Surrogate-model predictions

When Mg occupying one Si site with the Ga_C substitutional defect as its nearest neighbour in 4H-SiC is calculated with estimated HSE06, the stabilization energy of the pair in Ga_C(0) + Mg_Si(-1) → Ga_C–Mg_Si(-1) is 1.44 eV. When As on Si's site next to interstitial Na in α-quartz SiO2 is calculated with ML-predicted HSE06, the binding energy (Fermi level at mid-gap) is 0.65 eV. We ran ML-HSE06 on substitutional Hf on the Ge sublattice paired with a Zn_Ge substitution in quartz-type GeO2 and found that its association energy for Hf_Ge(0) + Zn_Ge(-2) → Hf_Ge–Zn_Ge(-2) is 0.21 eV. When a Si_Hf substitution paired with an extra, interstitial copper atom in o-HfO2 (Pca21) is calculated with ML-HSE06, the binding energy, neutral complex from neutral partners is 1.62 eV.